# Values estimated by a neural network for possibly hypothetical materials

## Cu2WS4 (I-42m), In on Cu's site
ML-r²SCAN+rVV10 with HSE06 band edges results
remark: further charges may be stable
ε(0/-) − Ev: 2.26 eV

## LaF2C3 (Immm)
ML-GGA-PBEsol results
modulus of rigidity (G): 53 GPa

## Cs2CeSc2S6 (C2/m), lithium replacing scandium
ML-r²SCAN+rVV10 with HSE06 band edges results
remark: further charges may be stable
ε(0/-) − Ev: 0.62 eV

## LiSi2As3 (Cc)
ML-r²SCAN results
E_form: -0.25 eV/atom

## amorphous Se45As21Te21Si13
ML-r²SCAN+D3 results
remark: a learned potential made the glass
energy of formation (E_form): -0.11 eV/atom

## TlHgO (C2/m), neutral oxygen vacancy defect, O-rich conditions
ML-r²SCAN results
E_form: 1.98 eV

## BaMn2Cr2F12 (Pn-3m)
ML-r²SCAN results
predicted Eg: 2.30 eV

## MgF2 (100)/Cu2O (110) heterojunction
ML-r²SCAN+rVV10 with HSE06 band edges results
hole barrier from the film into the substrate: -5.90 eV

## 1L-PtS2 in contact with Au (111)
ML-r²SCAN+rVV10 results
unrelaxed W_sep: 0.74 J m⁻²

## Mo2N on diamond (001)
ML-r²SCAN with HSE06 band edges results
remark: this method failed a lab check
barrier height ΦBn: 4.32 eV

## Pt12Si5 (P4/n), (100) surface
ML-r²SCAN results
O adsorption energy (r2SCAN): 0.33 eV

## SmPtZr2 (Cmcm), (1 1 0) facet
ML-RPBE results
energy of nitrogen adsorption with the revised Perdew–Burke–Ernzerhof (RPBE) functional: -2.25 eV

## Li2YSc2BiS7 (Immm), (0 0 1) facet
ML-r²SCAN results
ionization potential: 5.61 eV

## PrNbO4 (010)/AgCoO2 (0001) stack
ML-r²SCAN+rVV10 results
remark: this method failed a lab check
interfacial work of separation: 1.01 J m⁻²

## Sc3Cr12In2Ga2Mo2 (Pm-3)
ML-r²SCAN results
K0: 90 GPa

## Ra4HfN4 (P-1), neutral nitrogen vacancy defect, N-rich conditions
ML-r²SCAN results
E_form: 2.13 eV

## NbP (001)/Ru (0001) stack
ML-r²SCAN+rVV10 results
remark: this method failed a lab check
interfacial work of separation: 5.19 J m⁻²

## AlTaS4 (C2/m)
ML-HSE results
predicted Eg: 0.61 eV

## AlxGa1−xN (x = 0.4375)/Mg0.0625Cd0.0625Zn0.875O on GaN(10−10)
ML-HSE06 + spin-orbit coupling results
remark: this method failed a lab check
electron barrier from the first layer into the second layer: -0.88 eV

## Pd5AuP (P4/mmm)
ML-r²SCAN results
predicted Eg: 0.00 eV

## Ba4Sb2O (001)/Zr3GeO8 (001) heterojunction
ML-r²SCAN+rVV10 with HSE06 band edges results
hole barrier from the film into the substrate: 4.24 eV

## amorphous Se46Ge29Te15Sb10
ML-r²SCAN+rVV10 results
remark: a learned potential made the glass
material density: 4.82 g cm⁻³

## SrNbO3 (101) on top of MgSiN2 (100)
ML-r²SCAN+rVV10 with HSE06 band edges results
remark: this method failed a lab check
barrier height ΦBn: 2.61 eV

## Al5SiAs4 (I-4), (2 1 1) facet
ML-r²SCAN results
work function Φ: 4.81 eV

## ZrTi7AgPd7Pt16 (R-3m), (01-15) facet
an ML model of the study of adsorption in HSE06+D4 (starting from r²SCAN's structures) results
HSE06+D4 adsorption energy of oxygen: -1.27 eV

## amorphous Ta2O5-Nb2O5-Al2O3 (molar ratio 44:29:27)
ML-r²SCAN results
remark: a learned potential made the glass
total dielectric constant (electronic + ionic): 15.3

## Rh2PdSn (Fm-3m)
ML-r²SCAN results
K0: 202 GPa

## YRhP (P63/mmc)
ML-r²SCAN results
ρ(300 K): 36.9 μΩ·cm

## amorphous In94Sb4Si2
ML-r²SCAN+rVV10 results
remark: a learned potential made the glass
material density: 6.40 g cm⁻³

## Sb2TeSe2 (R3m), neutral antimony vacancy defect, Sb-rich conditions
ML-r²SCAN+rVV10 results
E_form: 1.12 eV

## Hf2Ni on F-terminated diamond (110)
ML-r²SCAN with HSE06 band edges results
remark: this method failed a lab check
barrier height ΦBn: 0.79 eV

## Cs3K4Rb3C10 (C2), (10-2) surface
ML-r²SCAN results
ionization potential: 2.51 eV